Estimated by a model fitted to DFT

diamond cubic Si (space group Fd-3m), interstitial Cu next to interstitial Si by ML-predicted HSE06 hybrid DFT → complex binding energy (positive = bound) for (Cu$_{\mathrm{i}}$–Si$_{\mathrm{i}}$)$^{+1}$ formed from Cu$_{\mathrm{i}}^{+1}$ + Si$_{\mathrm{i}}^{0}$ 0.86 eV
α-alumina, complex formed by molybdenum incorporated on the aluminum sublattice and indium incorporated on the aluminum sublattice by ML-predicted HSE06 hybrid DFT (remark: shallow levels aren't counted) → (−1/0) acceptor level above the valence band 6.17 eV
m-hafnium oxide, complex formed by strontium incorporated on the hafnium sublattice and barium incorporated on the hafnium sublattice by ML-estimated HSE06 hybrid DFT (remark: shallow levels aren't counted) → (−4/−2) transition level above the valence band 2.27 eV
HZO (space group Pc, no. 7), complex formed by interstitial beryllium and aluminum incorporated on the hafnium sublattice, ordered alloy phase by surrogate HSE06 hybrid DFT → complex binding energy (positive = bound) for (Al$_{\mathrm{Hf}}$–Be$_{\mathrm{i}}$)$^{-3}$ formed from Al$_{\mathrm{Hf}}^{-1}$ + Be$_{\mathrm{i}}^{-2}$ 0.17 eV
argutite (germanium dioxide), complex formed by phosphorus incorporated on the oxygen sublattice and carbon incorporated on the germanium sublattice by estimated HSE06 hybrid DFT → complex binding energy (positive = bound) for (C$_{\mathrm{Ge}}$–P$_{\mathrm{O}}$)$^{+3}$ formed from C$_{\mathrm{Ge}}^{0}$ + P$_{\mathrm{O}}^{+3}$ 3.16 eV
wurtzite aluminum nitride, complex formed by interstitial manganese and carbon incorporated on the aluminum sublattice by estimated HSE06 hybrid DFT → complex binding energy (positive = bound) for n-type limit, E$_{F}$ = E$_{c}$ 3.22 eV
monoclinic zirconia, complex formed by molybdenum incorporated on the zirconium sublattice and lanthanum incorporated on the zirconium sublattice by ML-HSE06 hybrid DFT (remark: shallow levels aren't counted) → (0/+1) donor level above the valence band 2.94 eV
4H-silicon carbide, complex formed by gold incorporated on the carbon sublattice and aluminum incorporated on the carbon sublattice by ML-HSE06 hybrid DFT → complex binding energy (positive = bound) for (Al$_{\mathrm{C}}$–Au$_{\mathrm{C}}$)$^{-2}$ formed from Al$_{\mathrm{C}}^{-1}$ + Au$_{\mathrm{C}}^{-1}$ 0.37 eV
α-gallium nitride, complex formed by calcium incorporated on the gallium sublattice and carbon incorporated on the nitrogen sublattice by ML-predicted HSE06 hybrid DFT → complex binding energy (positive = bound) for (C$_{\mathrm{N}}$–Ca$_{\mathrm{Ga}}$)$^{0}$ formed from C$_{\mathrm{N}}^{0}$ + Ca$_{\mathrm{Ga}}^{0}$ 0.76 eV
zinc-blende ZnSe (space group F-43m), Ta on Zn's site next to interstitial Cr by ML-predicted HSE06 hybrid DFT → complex binding energy (positive = bound) for (Ta$_{\mathrm{Zn}}$–Cr$_{\mathrm{i}}$)$^{+1}$ formed from Ta$_{\mathrm{Zn}}^{+1}$ + Cr$_{\mathrm{i}}^{0}$ 0.46 eV
B4 zinc oxide, complex formed by the oxygen self-interstitial and sulfur incorporated on the oxygen sublattice by estimated HSE06 hybrid DFT → complex binding energy (positive = bound) for (S$_{\mathrm{O}}$–O$_{\mathrm{i}}$)$^{+1}$ formed from S$_{\mathrm{O}}^{0}$ + O$_{\mathrm{i}}^{+1}$ 0.35 eV
BN (space group F-43m), Y on B's site next to Y on B's site by ML-estimated HSE06 hybrid DFT → complex binding energy (positive = bound) for (Y$_{\mathrm{B}}$–Y$_{\mathrm{B}}$)$^{+1}$ formed from Y$_{\mathrm{B}}^{0}$ + Y$_{\mathrm{B}}^{+1}$ 0.73 eV
beta-Ga2O3 (space group C2/m), Ti on Ga's site next to interstitial Fe by estimated HSE06 hybrid DFT (remark: shallow levels aren't counted) → (+1/+2) double donor level above the valence band 2.92 eV
beryllium oxide (space group P6$_{3}$mc, no. 186), vacancy-mediated molybdenum diffusion on the beryllium sublattice, wurtzite, singly negative by ML-r2SCAN meta-GGA → migration barrier 2.67 eV
cubic gallium arsenide, complex formed by interstitial nickel and calcium incorporated on the gallium sublattice by surrogate HSE06 hybrid DFT → complex binding energy (positive = bound) for (Ca$_{\mathrm{Ga}}$–Ni$_{\mathrm{i}}$)$^{+1}$ formed from Ca$_{\mathrm{Ga}}^{-1}$ + Ni$_{\mathrm{i}}^{+2}$ 0.84 eV
quartz (silica) (space group P3$_{2}$21, no. 154), complex formed by the oxygen self-interstitial and interstitial sodium by estimated HSE06 hybrid DFT → complex binding energy (positive = bound) for neutral defects 4.86 eV